Machine-learning estimates, not calculations

F-43m BN(110) on P-3m1 SrMg2As2(10-11) was studied in estimated r2SCAN+rVV10, where its work of separation W_sep equals 0.6 J/m2.
Pbam Ru5Si3(110) on P-4m2 InGaSb2(100) [zincblende (110)] was studied in estimated r2SCAN+rVV10 (remark: this method failed a lab check: work of separation), where its work of separation W_sep equals 2.6 J/m2.
Within estimated r2SCAN+rVV10, a cubic LaMg2(110)/hexagonal Be(10-11) stack is found to have a work of separation W_sep of 2.2 J/m2.
a rhombohedral CaSnO3(10-14)/cubic SrTiO3(110) stack was studied in estimated r2SCAN+rVV10, where its work of separation W_sep equals 1.8 J/m2.
Within estimated r2SCAN+rVV10, a hexagonal NbGe2(0001)/hexagonal Ti3Al(0001) stack is found to have a work of separation W_sep of 4.4 J/m2.
P63/mmc Re(10-10) on Fm-3m Rh2P(111) was studied in estimated r2SCAN+rVV10, where its work of separation W_sep equals 3.6 J/m2.
Within estimated r2SCAN+rVV10, a cubic MgPd(100)/tetragonal Nb4N5(100) stack is found to have a work of separation W_sep of 2.3 J/m2.
Pm-3m HoMg(110) on Pna21 ZnSiN2(010) was studied in estimated r2SCAN+rVV10 (remark: this method failed a lab check: work of separation), where its work of separation W_sep equals 2.7 J/m2.
Within estimated r2SCAN+rVV10, a cubic PtIn2(110)/tetragonal ZnGeP2(110) stack (remark: this method failed a lab check: work of separation) is found to have a work of separation W_sep of 1.4 J/m2.
Within estimated r2SCAN+rVV10, an orthorhombic YGe3(001)/hexagonal MoC(10-10) stack is found to have a work of separation W_sep of 2.8 J/m2.
a tetragonal MnIr(110)/tetragonal Ag2BaGeS4(100) stack was studied in estimated r2SCAN+rVV10 (remark: this method failed a lab check: work of separation), where its work of separation W_sep equals 1.9 J/m2.
a hexagonal SrAg5(0001)/trigonal GaPO4(0001) stack was studied in estimated r2SCAN+rVV10 (remark: this method failed a lab check: work of separation), where its work of separation W_sep equals 2.3 J/m2.
Within estimated r2SCAN+rVV10, P-3c1 Mg4Nb2O9(0001) on C2/c ZnSiO3(100) is found to have a work of separation W_sep of 1.9 J/m2.
a tetragonal MoSi2(001)/orthorhombic ZnAs(001) stack was studied in estimated r2SCAN+rVV10 (remark: this method failed a lab check: work of separation), where its work of separation W_sep equals 1.4 J/m2.
an orthorhombic Na2PtO2(011)/4H SiC(10-10) stack was studied in estimated r2SCAN+rVV10, where its work of separation W_sep equals 1.8 J/m2.
Within estimated r2SCAN+rVV10, a cubic Ni(100)/orthorhombic Bi2MoO6(120) stack (remark: this method failed a lab check: work of separation) is found to have a work of separation W_sep of 1.3 J/m2.
Within estimated r2SCAN+rVV10, an orthorhombic MoO3(100)/tetragonal LaOF(100) stack is found to have a work of separation W_sep of 0.5 J/m2.
a cubic NaI(100)/rhombohedral Bi2Te3(0001) stack was studied in estimated r2SCAN+rVV10, where its work of separation W_sep equals 0.2 J/m2.
a cubic Ca(100)/orthorhombic BaCO3(101) stack was studied in estimated r2SCAN+rVV10 (remark: this method failed a lab check: work of separation), where its work of separation W_sep equals 0.7 J/m2.
Ir(001) on CoSi2(111) (fluorite structure) was studied in estimated r2SCAN+rVV10 (remark: this method has passed no lab check, and failed one on pairs that react), where its work of separation W_sep equals 4.9 J/m2.
an orthorhombic Cr3C(010)/rhombohedral NaRhO2(0001) stack was studied in estimated r2SCAN+rVV10 (remark: this method failed a lab check: work of separation), where its work of separation W_sep equals 1.1 J/m2.
Pm-3m MgAu(111) on Fm-3m ScSe(100) was studied in estimated r2SCAN+rVV10, where its work of separation W_sep equals 1.2 J/m2.
a hexagonal Ti(10-11)/tetragonal NbGa3(101) stack was studied in estimated r2SCAN+rVV10, where its work of separation W_sep equals 3.8 J/m2.
Within estimated r2SCAN+rVV10, the Pt(001)/Bi2O3(010) interface (remark: this method failed a lab check: a work of adhesion's change between two substrates) is found to have a work of separation W_sep of 1.2 J/m2.
a hexagonal YbSi2(11-20)/hexagonal Co(10-10) stack was studied in estimated r2SCAN+rVV10, where its work of separation W_sep equals 3.1 J/m2.
a cubic BaNbO3(110)/cubic ScPt3(100) stack was studied in estimated r2SCAN+rVV10, where its work of separation W_sep equals 2 J/m2.
Within estimated r2SCAN+rVV10, a cubic TmTl(110)/orthorhombic Co2Si(100) stack is found to have a work of separation W_sep of 3.5 J/m2.
a tetragonal TiAlN2(001) [rock salt (100)]/trigonal SrSb2O6(10-12) stack was studied in estimated r2SCAN+rVV10 (remark: this method failed a lab check: work of separation), where its work of separation W_sep equals 2.1 J/m2.
Fm-3m ScSe(100) on Pnnm PtGe2(110) was studied in estimated r2SCAN+rVV10, where its work of separation W_sep equals 1.4 J/m2.
Within estimated r2SCAN+rVV10, the Fe(110)/LaB6(111) interface (remark: this method has passed no lab check, and failed one on pairs that react) is found to have a work of separation W_sep of 3 J/m2.
a tetragonal Sr4P2O(001)/tetragonal K2PdCl4(001) stack was studied in estimated r2SCAN+rVV10, where its work of separation W_sep equals 0.9 J/m2.
a hexagonal NbGe2(10-10)/cubic NiMnSb(110) stack was studied in estimated r2SCAN+rVV10, where its work of separation W_sep equals 2.3 J/m2.